Surrogate-model predictions

P-3m1 TiTe2 (0001) grown on Fm-3m CdF2 (111) by surrogate r²SCAN+rVV10 (remark: this method failed a lab check: work of separation) -> work of separation 0.38 J/m²
Pmmn Cu3Al(100) on R-3c NdAlO3(10-11) by surrogate r²SCAN+rVV10 (remark: this method failed a lab check: work of separation) -> work of separation 1.08 J/m²
interface between Pt (001) and ε-TaN-type TaN (10−11) by surrogate r²SCAN+rVV10 (remark: this method has passed no lab check, and failed one on pairs that react) -> work of separation 4.11 J/m²
P63/mmc Os (0001) grown on R-3m Sb2Te2Se (0001) by surrogate r²SCAN+rVV10 (remark: this method failed a lab check: work of separation) -> work of separation 1.52 J/m²
P6/mmm BaAg5 (11-21) grown on Fd-3m Bi2Ru2O7 (100) by surrogate r²SCAN+rVV10 -> work of separation 1.94 J/m²
P63/mmc Ti(0001) on I41/amd BaCu2O2(112) by surrogate r²SCAN+rVV10 (remark: this method failed a lab check: work of separation) -> work of separation 3.98 J/m²
Fm-3m Pb (111) grown on I41/amd YSi2 (101) by surrogate r²SCAN+rVV10 -> work of separation 1.35 J/m²
Fd-3m Bi2Ir2O7 (111) grown on P-3m1 TiSe2 (0001) by surrogate r²SCAN+rVV10 -> work of separation 1.03 J/m²
Pm-3m SrHg(111) on P63/mmc Co(0001) by surrogate r²SCAN+rVV10 -> work of separation 2.09 J/m²
Pm-3m Ni3Si(100) on P-62m Pd2Ge(10-10) by surrogate r²SCAN+rVV10 -> work of separation 4.07 J/m²
Fm-3m ThN(100) on Fm-3m Na2Te(110) by surrogate r²SCAN+rVV10 (remark: this method failed a lab check: work of separation) -> work of separation 0.6 J/m²
Fm-3m Rb2O (110) grown on I-42d CuGaSe2 (110) by surrogate r²SCAN+rVV10 -> work of separation 1.11 J/m²
P21212 Pd7Se4(010) on P42/mnm TiO2(101) by surrogate r²SCAN+rVV10 (remark: this method failed a lab check: work of separation) -> work of separation 0.8 J/m²
Fm-3m ZrN(100) on Pmmn Cu3Al(001) by surrogate r²SCAN+rVV10 -> work of separation 2.11 J/m²
I-42m Cu2ZnSiTe4 (110) grown on Pnma LaLuO3 (001) by surrogate r²SCAN+rVV10 -> work of separation 0.93 J/m²
Fm-3m ScS (100) grown on Fm-3m Ca (110) by surrogate r²SCAN+rVV10 -> work of separation 0.76 J/m²
I4/mcm Ta2Ni (110) grown on P6/mmm HfB2 (0001) by surrogate r²SCAN+rVV10 -> work of separation 7.46 J/m²
interface between Ti (0001) and V-terminated SrVO3 (001) by surrogate r²SCAN+rVV10 (remark: this method has passed no lab check, and failed one on pairs that react) -> work of separation 3.99 J/m²
Fm-3m Rb2Se (110) grown on I4/mmm Bi2O2Se (103) by surrogate r²SCAN+rVV10 -> work of separation 0.55 J/m²
P42/mmc PtS (110) grown on Pnma SrCO3 (001) by surrogate r²SCAN+rVV10 -> work of separation 1.09 J/m²
I4/mmm Ba2ZrS4 (001) grown on Pa-3 MgTe2 (100) by surrogate r²SCAN+rVV10 -> work of separation 0.61 J/m²
P4/nmm AgLaOS (001) grown on Fd-3m Co3O4 (100) by surrogate r²SCAN+rVV10 -> work of separation 2.17 J/m²
P6/mmm ScB2(11-20) on P4/nmm PaAs2(001) by surrogate r²SCAN+rVV10 -> work of separation 1.9 J/m²
Fm-3m SrO (100) grown on P2/c InTaO4 (110) by surrogate r²SCAN+rVV10 -> work of separation 1 J/m²